Estimates, from a fitted model

# ML-estimated thermal conductivity [W/(m K)]; ML-estimated melting point [K]; ML-estimated polycrystalline Young's modulus [gigapascals]
P0.8N0.2: 16.2 900 75
Cs0.05K0.95DySe2: 2.37 1714 61
TiCu2P2: 13.3 1503 165
Rb2SrO2: 1.62 1280 48.1
intermetallic Au2Ir: 76 1641 161
Mn3Sn2Se6: 1.53 1125 47.5
europium indium fluoride (EuInF5): 1.70 1125 64
Cs3Er(PO4)2: 1.27 1551 62
Ge3Rh: 10.1 1090 147
Cu3Se4F: 3.94 811 43.4
AlAgSeO: 1.08 1344 68
Bi0.8Pt0.2: 8.7 694 43.7
B2Se3 (Pnma): 8.2 744 27.9
La3Al3In2O12: 3.51 2127 178
intermetallic PtOs2: 64 2586 497
zinc zirconium sulfide (Zn3Zr2S7): 1.58 1413 67
SrClBr (P4/nmm): 1.10 1032 39.5
potassium bismuth bromide (K3Bi2Br9): 0.331 778 17.5
Sr2TeO (P4/nmm): 2.88 1865 59
CsSmGeTe4 (P2_12_12_1): 0.54 1069 23.5
LaFe4P11.9As0.1: 9.1 1591 291
NaCrSiSe4: 1.11 1063 42.3
CdCs4SeN2Cl2O: 0.493 772 19.7
Sc2Ge2O7: 7.2 1873 185